According to ML-r2SCAN on a learned potential's paths, manganese diffusing interstitially in WMnIr2 (Pmm2, orthorhombic) (path: the easiest) has a migration barrier of 0.80 eV.
At the ML-r2SCAN+rVV10 level, the tetragonal NbP(001)/tetragonal Bi2OS2(001) interface (remark: this method failed a lab check) shows a work of separation of 2.84 J/m².
At the ML-r2SCAN+rVV10 level, the (110) surface of InGaP2 (I-42d, tetragonal) shows an ionization potential of 5.52 eV.
According to ML-HSE06, amorphous As7Ga7Ge6Se53Te27 (remark: a learned potential made the glass) has an estimated gap without tail states of 1.68 eV.